{"compound": "TaNi2 contact on BP(110)", "method": "ML-r²SCAN", "γ_int [J/m^2]": 1.56}
{"compound": "La4O4NbS2", "space_group": "Amm2", "system": "300 K", "method": "ML-r²SCAN", "κ_L (isotopically pure) [W m-1 K-1]": 6.8}
{"compound": "monolayer WSSe (Se side down) on Co(0001)", "method": "ML-r2SCAN+rVV10", "unrelaxed work of separation W_sep [J/m^2]": 0.94}
{"compound": "AlPb–amorphous HfO2 interface, with 4.5 O/nm² at the interface", "method": "ML-r²SCAN", "remark": "a learned potential made the glass; this method failed a lab check", "EWF [eV]": 3.81}
{"compound": "GdAl3Mo6WC5", "space_group": "P3", "system": "Mo migration by the vacancy mechanism, path: the easiest", "method": "ML-r2SCAN on a learned potential's paths", "migration barrier E_m [eV]": 3.06}
{"compound": "Mg4W2Te9", "space_group": "C2/c", "method": "ML-r2SCAN+U", "m_h [m0]": 1.33}
{"compound": "Sb2CuMnO6", "space_group": "C2", "method": "ML-r2SCAN+U", "electron effective mass [m0]": 1.23}
{"compound": "crystalline NbSrFe2 on amorphous ZrO2", "method": "ML-r²SCAN", "remark": "a learned potential made the glass", "unrelaxed work of separation [J/m^2]": 3.15}
{"compound": "C13H16N2S", "space_group": "P-1", "method": "ML-GW (G0W0 from r2SCAN)", "estimated E_gap [eV]": 5.09}
{"compound": "Ba4Mg2B3C9O15N9", "space_group": "R3", "method": "ML-HSE", "optical permittivity ε_opt": 3.00}
{"compound": "non-crystalline Hf-Ge-Zr-O (cation ratio Hf:Ge:Zr = 44:42:14)", "method": "ML-r2SCAN+rVV10", "remark": "a learned potential made the glass", "elastic modulus [GPa]": 107}
{"compound": "Mo-terminated SrMoO3(001) (cubic perovskite structure) with a Ru(0001) overlayer", "method": "ML-r2SCAN+rVV10", "remark": "this method failed a lab check", "interfacial work of separation [J/m^2]": 2.87}
{"compound": "ZrNiSi", "space_group": "P2_1/m", "system": "Ni and Si on each other's sites, charge: 0", "method": "ML-r²SCAN", "energy required to interchange two atoms on nearby lattice sites [eV]": 2.31}
{"compound": "Pm-3m TlCl(100) covered by Pnma Ca3AsN(110), lattice match 2", "method": "ML-r2SCAN+rVV10 with HSE06 band edges", "ΔE_v (Ca3AsN relative to TlCl) [eV]": 2.23}
{"compound": "SrSnO3–Ba0.5Sr0.5Hf0.25Ti0.75O3 heterointerface, pseudomorphic on YInO3(001)", "method": "an ML model of a dielectric-dependent hybrid + SOC", "remark": "this method failed a lab check", "ΔE_v (SrSnO3 relative to Ba0.5Sr0.5Hf0.25Ti0.75O3) [eV]": -0.81}
{"compound": "CsLiBeCl4", "space_group": "P2_1", "method": "ML-r2SCAN+rVV10", "electron effective mass [m0]": 0.45}
{"compound": "Pr2Te3O12", "space_group": "P-3m1", "system": "O-site vacancy", "method": "ML-HSE", "remark": "further charges may be stable; 4f levels left out", "(1+/0) donor level above the valence band [eV]": 1.95}
{"compound": "(011)-oriented PbBiO3 surface", "space_group": "P2_1/c", "method": "ML-r²SCAN", "VBM depth below vacuum [eV]": 5.02}
{"compound": "Hf2Au contact on Si(100)", "method": "ML-r2SCAN with HSE06 band edges", "remark": "this method failed a lab check", "Φ_Bn [eV]": 0.27}
{"compound": "Ni(111)/1L-phosphorene contact", "method": "ML-r2SCAN+rVV10", "unrelaxed work of separation W_sep [J/m^2]": 3.15}
{"compound": "monolayer WSSe (Se side down) on Os(0001)", "method": "ML-r2SCAN+rVV10", "unrelaxed work of separation W_sep [J/m^2]": 1.15}
{"compound": "YTaO4(−111) (M′-fergusonite structure) with a Cr(110) overlayer", "method": "ML-r2SCAN+rVV10", "remark": "this method failed a lab check", "interfacial work of separation [J/m^2]": 1.70}
{"compound": "Ge/Zn0.8125Mg0.1875S0.125Se0.875 on Ge(110)", "method": "ML-HSE06 + SOC", "remark": "this method failed a lab check", "ΔE_v (Ge relative to Zn0.8125Mg0.1875S0.125Se0.875) [eV]": 1.79}
{"compound": "HfMg4SiW9Au5", "space_group": "Cm", "method": "ML-r²SCAN", "estimated E_gap [eV]": 0.00}